Rough figures, taken from calculations and perturbed at random

formula	space group	system	method	remark	result
GaSb	F-43m	Co in interstitial configuration carrying total charge +1, zinc-blende, unpaired electrons: 2	approximate r2SCAN	The search reached its limit of time before it had tried every likely hop, so a lower path is likelier than usual	kinetic barrier to long-range diffusion (in all three dimensions) 1.13 eV
hexagonal La2O3	-	In atom at an interstitial site in charge state +3	approximate r2SCAN	The lowest form's or the saddle's largest moves, in the smaller cell and then in HSE06, add up to over 0.8 Å, so HSE06's value is less sure	migration barrier (within the (0 0 1) plane) 1.04 eV
Al2O3	C2/m	P migration by the interstitial mechanism, θ-phase, charge -1	approximate HSE06	The lowest form's or the saddle's largest moves, in the smaller cell and then in HSE06, add up to over 0.8 Å, so HSE06's value is less sure	hopping barrier for long-range diffusion (along [0 1 0]) 1.38 eV
SnO2	P42/mnm	As migration by the interstitial mechanism, rutile, charge +5	approximate r2SCAN	-	rate-limiting migration barrier (along [0 0 1]) 0.82 eV